Machine-learning estimates, not calculations

Task: estimate the ML-predicted HSE result for a Li–N defect pair ($\mathrm{Li_{i}}$–$\mathrm{N_{i}}$) in monoclinic HfO$_{2}$ (space group P2$_{1}$/c) (remark: shallow levels aren't counted).
Answer: (3+/2+) level relative to the valence band maximum 1.79 eV